# Learned estimates of DFT results for known or invented materials (not first-principles results)

We ran ML-DFT (r2SCAN) on Y2C on ZnTe(001) and found that its interface energy per unit area is -1.06 J/m².

We ran ML-r²SCAN+rVV10 on the Sr–Te antisite pair in strontium yttrium telluride SrY₃Te₄ in R3̄m (charge: 0) and found that its E_f (close antisite pair) is 5.34 eV.

When crystalline Rh3Hf on amorphous Al2O3 with 2 O/nm² between them is calculated with ML-DFT (r2SCAN) (remark: a learned potential made the glass), the W_sep (unrelaxed) is 2.92 J/m².

When Va(O) in terbium tungsten oxide Tb₂W₃O₁₂ in Pbcn is calculated with ML-r²SCAN with HSE06 band edges (remark: further charges may be stable; 4f levels left out), the acceptor ionization energy (0/-1) is 5.85 eV.

When AlP/Zn0.25Mg0.75S on Ge(110) is calculated with ML-HSE06 + SOC (remark: this method failed a lab check), the valence band offset (AlP relative to Zn₀.₂₅Mg₀.₇₅S) is 1.62 eV.

When the scandium platinum phosphide Sc₆Pt₁₆P₇ in Fm3̄m is calculated with ML-DFT (r2SCAN), the plasma frequency is 2.34 eV.

When the calcium phosphide CaP₂ in I4/mmm is calculated with ML-DFT (r2SCAN), the plasma frequency is 3.50 eV.

We ran an ML model of a dielectric-dependent hybrid + SOC on the interface of K₀.₅Ag₀.₅NbO₃ with AgNbO₃ on a (001) SrTiO₃ substrate (remark: this method failed a lab check) and found that its conduction band offset (AgNbO₃ relative to K₀.₅Ag₀.₅NbO₃) is -0.04 eV.